Machine-learning estimates, not calculations

Calculations on a Sc5Si3(0001) [P6_3/mcm]/PdTe2(0001) [P-3m1] junction with ML-r2SCAN+rVV10 yield a work of separation of 2.4 J/m². With ML-r2SCAN+rVV10, we obtain for a Zr3AlN(021) [Cmcm]/AgGaSe2(101) [I-42d] junction (remark: this method failed a lab check: work of separation) a work of separation of 2.3 J/m². With ML-r2SCAN+rVV10, we obtain for the Y(0001)/MnP-type PtSi(011) interface (remark: this method has passed no lab check, and failed one on pairs that react) a work of separation of 3.5 J/m². With ML-r2SCAN+rVV10, we obtain for a ZnSe2(110) [Pa-3]/BaTiO3(210) [P4mm] junction a work of separation of 0.7 J/m². Calculations on the Al(001)/WC-terminated ζ-Fe2N-type W2C(110) interface with ML-r2SCAN+rVV10 (remark: this method has passed no lab check, and failed one on pairs that react) yield a work of separation of 3.3 J/m². With ML-r2SCAN+rVV10, we obtain for a NbB(001) [Cmcm]/Ga(100) [Cmce] junction a work of separation of 3 J/m². Calculations on a TaN(10-10) [P-62m]/CaSnO3(001) [Pnma] junction with ML-r2SCAN+rVV10 (remark: this method failed a lab check: work of separation) yield a work of separation of 3.4 J/m². Calculations on a NaLuS2(10-14) [R-3m]/YPtSb(110) [F-43m] junction with ML-r2SCAN+rVV10 yield a work of separation of 0.8 J/m². Calculations on P41212 Ti5Si4(001) on Pm-3m KZnF3(100) with ML-r2SCAN+rVV10 (remark: this method failed a lab check: work of separation) yield a work of separation of 1.9 J/m². With ML-r2SCAN+rVV10, we obtain for a W(100) [Pm-3n]/NiSb2(010) [Pnnm] junction a work of separation of 3.2 J/m². With ML-r2SCAN+rVV10, we obtain for a Mo(110) [Im-3m]/BP(100) [F-43m] junction (remark: this method failed a lab check: work of separation) a work of separation of 4.2 J/m². With ML-r2SCAN+rVV10, we obtain for a Ti5Si3(0001) [P6_3/mcm]/Nb3Te(111) [Pm-3n] junction a work of separation of 4.2 J/m².